Estimated by a model fitted to DFT

Calculations on a film of hexagonal NbN(10-10) on tetragonal Si3Ge(210) [diamond structure (310)] with ML-r²SCAN+rVV10 (remark: this method failed a lab check: work of separation) yield a work of separation of 1.5 J/m².